Estimates, from a fitted model

# ML-estimated formation enthalpy [eV/at.]
AlDyBr6 is -1.78
NdAl2Br9 is -1.66
AlBr4Rb is -1.69
Dy(NiAl2)4 is -0.57
BaLiN is -0.57
FMgO is -2.93
Pd2Ge is -0.55
YPb2IO3 is -2.03
Sr7P6Br2O27 is -2.74
Ca2CdMoO6 is -2.51
K9Al4N7 is -0.64
Na3Se2Au is -0.95
GdAg2Cl5 is -1.62
P6/mmm PtGe5 is -0.18
Bi2Se0.36Te2.64 is -0.18
AlFeAs6S6O30 is -1.53
B3P5 is -0.35
Ti9Zn7Bi2O28 is -2.63
lithium auride is -0.48
Co3Ge is -0.13
TbSeI is -1.92
KIBr2 is -1.09
Fe3Sb22 is -0.04
Ta3Ag2 is 0.09
Na3In2 is -0.15
KMoPO6 is -2.29
KN is -0.13
TiLa2 is -0.01
Ga1.8Sc0.2O3 is -2.42
Fm-3m Ni2InP is -0.45
HfPb is -0.28
Fe3O2 is -1.07